Estimates, from a fitted model

# ML-estimated elastic constant c11 [GPa]; ML-estimated highest zone-center phonon frequency [cm^-1]
PbMg0.22Nb0.78O3: 151 822
Cs4SnI6: 20.4 110
Sr2C: 60 359
Ca2CuClF5: 104 567
Fe0.57Ni0.43: 196 293
Dy0.8Er1.2Ti2O7: 333 818
V0.75Cr0.25: 270 298
Be22Cu: 268 810
Li7Sn5: 57 346
CeFeP2Pd2Pt5: 233 345
Mo0.61Rh0.39TiV: 276 331
CsAl3Se8S21: 22.7 554
GaPSe4: 41.7 440
MgNi3: 188 320
Ba2Al4Cu3Te11: 51 329
Ti0.85Ir0.15B1.97: 608 913